Estimated by a model fitted to DFT

- cubic Pt(100) on top of rhombohedral YOF(01-12): surrogate r2SCAN+rVV10 (remark: this method failed a lab check: work of separation) work of separation per unit area 1.07 J m-2